Estimated by a model fitted to DFT

formula & theory & ideal work of separation [J m⁻²] \\
\hline
Li$_{3}$N(10$\bar{1}$0) with a hexagonal CdSe(11$\bar{2}$0) overlayer & surrogate r²SCAN+rVV10 & 0.65 \\
Cs$_{2}$SnCl$_{6}$(110) with a BaAgSb(10$\bar{1}$0) overlayer & surrogate r²SCAN+rVV10 & 0.89 \\
Ccce AuSn4(110) on Fm-3m TiC(100) & surrogate r²SCAN+rVV10 & 1.55 \\
Tc(0001) with a LaZn$_{5}$(0001) overlayer & surrogate r²SCAN+rVV10 & 3.85 \\
Rh$_{2}$S$_{3}$(100) with a LiF(100) overlayer & surrogate r²SCAN+rVV10 & 0.31 \\
LaAsTe(001) with a CsAgO(110) overlayer & surrogate r²SCAN+rVV10 & 0.63 \\
V$_{2}$MoO$_{8}$(010) with a Th$_{2}$N$_{2}$Te(101) overlayer & surrogate r²SCAN+rVV10 & 1.54 \\
HoTe(100) with a Mo$_{2}$GaC(0001) overlayer & surrogate r²SCAN+rVV10 & 2.47 \\